Estimates for ideal, clean interfaces

the orthorhombic Zr2Se(110)/orthorhombic Sr2PdO3(001) interface was studied in ML-predicted r²SCAN+rVV10 (remark: this method failed a lab check: work of separation), where its work of separation W_sep equals 2.1 J m⁻². Within ML-predicted r²SCAN+rVV10, the trigonal CaMg2Bi2(0001)/rhombohedral KLaTe2(10-11) interface is found to have a work of separation W_sep of 0.4 J m⁻². the fcc rhodium(110)/anti-ThCr2Si2-type La2BiO2(101) interface was studied in ML-predicted r²SCAN+rVV10, where its work of separation W_sep equals 2.6 J m⁻². Within ML-predicted r²SCAN+rVV10, the trigonal SrGeTeO6(0001)/rhombohedral zinc metagermanate (0001) interface is found to have a work of separation W_sep of 1.1 J m⁻². Within ML-predicted r²SCAN+rVV10, the tetragonal tungsten disilicide (101)/tetragonal molybdenum disilicide (101) interface is found to have a work of separation W_sep of 5.5 J m⁻². Within ML-predicted r²SCAN+rVV10, P63/mmc Ti(10-10) on P63/mmc Sm(0001) is found to have a work of separation W_sep of 2.9 J m⁻². Within ML-predicted r²SCAN+rVV10, beryllium(0001) deposited on baddeleyite-structured hafnium oxide (111) (remark: this method failed a lab check: a work of adhesion's change between two substrates) is found to have a work of separation W_sep of 1.1 J m⁻². Ir(111) on Si3N4(10−10) (β-silicon nitride structure) was studied in ML-predicted r²SCAN+rVV10 (remark: this method failed its lab check), where its work of separation W_sep equals 2.4 J m⁻². Within ML-predicted r²SCAN+rVV10, the tetragonal Ta3B2(110)/trigonal tin diselenide (0001) interface (remark: this method failed a lab check: work of separation) is found to have a work of separation W_sep of 3.4 J m⁻². Within ML-predicted r²SCAN+rVV10, Fe(110) on YAlO3(001) (orthorhombic perovskite structure) (remark: this method failed a lab check: a work of adhesion's change between two substrates) is found to have a work of separation W_sep of 1.8 J m⁻². calcium(001) deposited on tungsten disilicide (110) was studied in ML-predicted r²SCAN+rVV10 (remark: this method has passed no lab check, and failed one on pairs that react), where its work of separation W_sep equals 2.1 J m⁻². Within ML-predicted r²SCAN+rVV10, C2/m Hf2Te(001) on Fm-3m Cu(100) is found to have a work of separation W_sep of 1.8 J m⁻². Within ML-predicted r²SCAN+rVV10, the tetragonal Ti5Te4(100)/tantalum nitride (10-11) (P-6m2) interface is found to have a work of separation W_sep of 1.7 J m⁻². Within ML-predicted r²SCAN+rVV10, the trigonal magnesium iodide (0001)/rutile cobalt(II) fluoride (101) interface is found to have a work of separation W_sep of 0.3 J m⁻². P6/mmm LaCu2(0001) on P63/mmc Ru(10-10) was studied in ML-predicted r²SCAN+rVV10, where its work of separation W_sep equals 3.5 J m⁻². In(101) on Y-ended YB2(0001) (aluminium diboride structure) was studied in ML-predicted r²SCAN+rVV10 (remark: this method has passed no lab check, and failed one on pairs that react), where its work of separation W_sep equals 2.1 J m⁻². the rhombohedral B13C2(01-12)/Ruddlesden-Popper Ca3Ti2O7(100) interface was studied in ML-predicted r²SCAN+rVV10 (remark: this method failed a lab check: work of separation), where its work of separation W_sep equals 1.9 J m⁻². Within ML-predicted r²SCAN+rVV10, the tetragonal MnIr(110)/fcc platinum(111) interface is found to have a work of separation W_sep of 5 J m⁻². Within ML-predicted r²SCAN+rVV10, the CrB-type nickel monoboride (010)/cubic cesium hexachlorostannate (100) interface (remark: this method failed a lab check: work of separation) is found to have a work of separation W_sep of 0.2 J m⁻². Within ML-predicted r²SCAN+rVV10, thallium(0001) deposited on yttrium hexaboride (111) (remark: this method has passed no lab check, and failed one on pairs that react) is found to have a work of separation W_sep of 0.7 J m⁻². the orthorhombic Sr3P4(110)/orthorhombic strontium hafnate (010) interface was studied in ML-predicted r²SCAN+rVV10, where its work of separation W_sep equals 1.2 J m⁻². the trigonal AgScSe2(10-10)/CaFe2O4-type strontium indate (100) interface was studied in ML-predicted r²SCAN+rVV10, where its work of separation W_sep equals 1.1 J m⁻². Within ML-predicted r²SCAN+rVV10, the cubic iridium(111)/hexagonal BaAg5(11-21) interface is found to have a work of separation W_sep of 2.8 J m⁻². Within ML-predicted r²SCAN+rVV10, the cubic cobalt monosilicide (100)/orthorhombic LaRh(010) interface is found to have a work of separation W_sep of 2.5 J m⁻².